1. BiAlTeO6 (P312, trigonal), at 300 K: ML-r2SCAN median relaxation time of heat-carrying phonons 10.7 ps
2. Cd5O4S (R-3m, rhombohedral), at 300 K: ML-r2SCAN+rVV10 median relaxation time of heat-carrying phonons 6.1 ps
3. Ba2GeTe2S2 (P21/m), at 300 K: ML-r2SCAN+rVV10 median relaxation time of heat-carrying phonons 12.2 ps
4. SrRuF6 (C2), at 300 K: ML-r2SCAN median relaxation time of heat-carrying phonons 2.74 ps
5. K3ScCr2S6 (C2/m), at 300 K: ML-r2SCAN median relaxation time of heat-carrying phonons 7.2 ps
6. YSeBr (Pnma, orthorhombic), at 300 K: ML-r2SCAN+rVV10 median relaxation time of heat-carrying phonons 9.6 ps
7. FrGe(P2O7)F (P21, monoclinic), at 300 K: ML-r2SCAN median relaxation time of heat-carrying phonons 4.02 ps
8. In3Al8BP12 (P1, triclinic), at 300 K: ML-r2SCAN median relaxation time of heat-carrying phonons 87 ps
9. Ba4WO7 (C2/c), at 300 K: ML-r2SCAN median relaxation time of heat-carrying phonons 4.8 ps
10. RbZnSiO3(OH) (P212121, orthorhombic), at 300 K: ML-r2SCAN median relaxation time of heat-carrying phonons 5.2 ps
11. PdGeSe3 (C2/m), at 300 K: ML-r2SCAN+rVV10 median relaxation time of heat-carrying phonons 16.9 ps
12. Na2MnU3O11 (R-3c), at 300 K: ML-r2SCAN+U median relaxation time of heat-carrying phonons 5.7 ps
13. Hf3Zr7S20 (Fm-3m, cubic), at 300 K: ML-r2SCAN+rVV10 median relaxation time of heat-carrying phonons 25.4 ps
14. Sr8Mg7PtO16 (P3, trigonal), at 300 K: ML-r2SCAN median relaxation time of heat-carrying phonons 6.9 ps
15. BaMgAg2P2 (P-3, trigonal), at 300 K: ML-r2SCAN+rVV10 median relaxation time of heat-carrying phonons 7.7 ps
16. Al6Fe4Pb5O20 (C2, monoclinic), at 300 K: ML-r2SCAN+U median relaxation time of heat-carrying phonons 7.6 ps